{"compound": "YMg₂GaNiIr₂", "space_group": "P4/mbm, tetragonal", "method": "ML-r2SCAN meta-GGA", "single-crystal elastic constant C13 [GPa]": 100}
{"compound": "K2ZrF6", "space_group": "P4/n", "method": "ML-r2SCAN shifted to the HSE06 gap", "estimated absorption onset relative to the band gap [eV]": 0.108}
{"compound": "Hf₁₅Nb₅Te₁₆", "space_group": "P4/mbm, tetragonal", "method": "ML-r2SCAN meta-GGA", "single-crystal elastic constant C66 [GPa]": 55.7}
{"compound": "WNi₂Si₃", "space_group": "Pmc2₁, orthorhombic", "method": "ML-r2SCAN meta-GGA", "position of the lowest plasmon resonance [eV]": 21.4}
{"compound": "CsKSnF6", "space_group": "Pbcn", "method": "ML-HSE06 hybrid DFT", "estimated minimum direct band gap [eV]": 7.83}
{"compound": "R-3m Bi4Se3(0001) on Fm-3m MgO(100)", "method": "ML-r2SCAN+rVV10", "interface dipole Δ [eV]": 0.25}
{"compound": "Si₃₃C₃₁", "space_group": "Pm, monoclinic", "method": "ML-r2SCAN meta-GGA", "vibrational free energy F_vib at T = 298 K [meV per atom]": 100}
{"compound": "KBr", "space_group": "Fm-3m, cubic", "method": "ML-r2SCAN+rVV10 shifted to the HSE06 gap", "νd": 38.9}